Estimates, from a fitted model

# ML-estimated formation enthalpy [eV/atom]; ML-estimated Debye θ [K]; ML-estimated Young's modulus [GPa]
LiS₂ (No. 205) = -0.77 390 57
HgMnO₃ (No. 2) = -1.26 290 112
Al3Pd2Pt5 = -0.85 290 215
Ge2Ir = -0.29 250 114
Ho0.1Li16.32Si4 = -0.24 490 48.7
Os3N = 0.10 370 440
WClON = -1.07 230 66
SrLa₂P₂O₉ = -3.44 460 131
CuMnO₃ = -1.42 470 162
NiSiO₃ = -2.38 660 200
Rb₃TeF (No. 221) = -1.86 180 29.8
SiS = -0.59 330 51
Gd₂TlCu₂ (No. 139) = -0.36 200 72
Be₃As₂ = -0.28 500 130
CuGa₀.₆₁La₀.₃₉O₂ = -1.94 370 112
CaZr₃F₁₄ = -4.06 380 80
Na₃Pb₂ = -0.24 150 22.0
K2Cu3Se4O12 = -1.13 260 41.4
Rh₂FeB = -0.34 360 217
LiNiN = -0.27 430 111
CeOF = -4.15 380 143
ZrCdO₃ = -2.81 430 168
TiSi₆Bi₄S₂₀ = -0.69 230 38.6
Ca₃P₂ = -1.28 360 64
SrCuS₂ = -1.28 300 71
Ca₂Al = -0.24 320 44.7
YC = -0.56 460 152
Hf₀.₉₈Y₀.₀₂O₁.₉₂₅ = -3.91 480 266
KSn₂Br₅ = -1.13 140 20.6
Ga₃As₂P = -0.46 370 121
GeO₄Te = -1.50 300 67
MgS2 = -1.17 450 97